Learned estimates of DFT results for known or invented materials (not calculations).

We ran ML-r2SCAN and r2SCAN+rVV10 on triclinic ZnAl2Te2Se2 (P1) and found that its electronic permittivity is 6.62. When monoclinic K2Ni3F8 (P21/c) is calculated with ML-r2SCAN+U and HSE06, the electronic permittivity is 2.10. We ran ML-DFT (r2SCAN) on Cs2Li4SbAs (Pmm2) and found that its electronic permittivity is 5.65. When orthorhombic K4CaMgMn3F14 (Pmc21) is calculated with ML-r2SCAN+U and HSE06, the electronic permittivity is 2.09. We ran ML-hybrid DFT (HSE06) on trigonal RbLiHfF6 (P-31c) and found that its electronic permittivity is 1.91. We ran ML-hybrid DFT (HSE06) on monoclinic Sc2Al6Ga3BiS18 (P2) and found that its electronic permittivity is 5.23. When monoclinic BaAgB3Se3S3 (Cc) is calculated with ML-DFT (r2SCAN), the electronic permittivity is 5.17. We ran ML-hybrid DFT (HSE06) on orthorhombic B3AsS3 (Fmm2) and found that its electronic permittivity is 7.05. We ran ML-DFT (r2SCAN) on LiZn2TcO6 (I4/m) and found that its electronic permittivity by r2SCAN is 6.23. When Ga5AlO9 (P-3) is calculated with ML-DFT (r2SCAN), the electronic permittivity by r2SCAN is 3.77. When tetragonal BaMgAsF (P4/nmm) is calculated with ML-hybrid DFT (HSE06), the electronic permittivity is 5.44. When HgCdSeS (R3m) is calculated with ML-hybrid DFT (HSE06), the electronic permittivity is 7.50. We ran ML-hybrid DFT (HSE06) on triclinic BaWF6 (P-1) and found that its electronic permittivity is 2.46. We ran ML-hybrid DFT (HSE06) on P16H14FeN6S4 (P-1) and found that its electronic permittivity is 4.23. When monoclinic Ba3MgSi4As2P6 (C2) is calculated with ML-DFT (r2SCAN), the electronic permittivity by r2SCAN is 8.7. We ran ML-DFT (r2SCAN) on tetragonal ScHS (I41md) and found that its electronic permittivity by r2SCAN is 8.9. When monoclinic LiNbO3 (C2/m) is calculated with ML-DFT (r2SCAN), the electronic permittivity by r2SCAN is 3.91. When orthorhombic BaThS3 (Imma) is calculated with ML-r2SCAN+rVV10 and HSE06, the electronic permittivity is 5.48. When orthorhombic Li3PO4 (Pmn21) is calculated with ML-r2SCANh, the electronic permittivity is 2.39. When triclinic Ra2Si3Se5F40 (P-1) is calculated with ML-hybrid DFT (HSE06), the electronic permittivity is 2.06. We ran ML-DFT (r2SCAN) on orthorhombic Ca9Mg6In5As15 (Pnma) and found that its electronic permittivity by r2SCAN is 9.9. When monoclinic Ti2Co3O14 (C2) is calculated with ML-DFT (r2SCAN), the electronic permittivity by r2SCAN is 6.28. We ran ML-DFT (r2SCAN) on orthorhombic Ca2Ag4Rh2Se4O19 (Ima2) and found that its electronic permittivity is 4.57. When Rb5Li3Ta3Nb5O24 (P1) is calculated with ML-DFT (r2SCAN), the electronic permittivity by r2SCAN is 4.35. When monoclinic CdHfSiO5 (P21) is calculated with ML-DFT (r2SCAN), the electronic permittivity by r2SCAN is 3.62. We ran ML-r2SCANh on ScAlN2 (Pna21) and found that its electronic permittivity is 5.13. We ran ML-DFT (r2SCAN) on monoclinic Ca2BiBr (C2/c) and found that its electronic permittivity by r2SCAN is 6.82. When monoclinic LaWO4Cl (P21/c) is calculated with ML-hybrid DFT (HSE06), the electronic permittivity is 3.59. We ran ML-DFT (r2SCAN) on monoclinic Gd2MoO5 (P2/m) and found that its electronic permittivity is 5.64. When LaAl7N8 (Cm) is calculated with ML-DFT (r2SCAN), the electronic permittivity by r2SCAN is 4.88. We ran ML-DFT (r2SCAN) on tetragonal ordered K0.5Rb0.5Ga2AgTe2S2 (I-4) and found that its electronic permittivity by r2SCAN is 6.27. We ran ML-r2SCAN+U and PBEsol+U on Th2GeMo2PtO12 (P1) and found that its electronic permittivity is 6.02.